{"formula": "orthorhombic YCu₈Zn₄", "sg": "Cmmm", "xc": "ML-DFT (r2SCAN)", "formation energy from the elements [eV/atom]": -0.14}